Surrogate-model predictions

the Pnma Co2Si(100)/Pnma HfSi(001) interface was studied in ML-r²SCAN+rVV10, where its work of separation equals 5.02 J/m^2.

Within ML-r²SCAN+rVV10, Fm-3m LaH2(111) on P63/mmc SrIn2P2(0001) (remark: this method failed a lab check: work of separation) is found to have a work of separation of 2.4 J/m^2.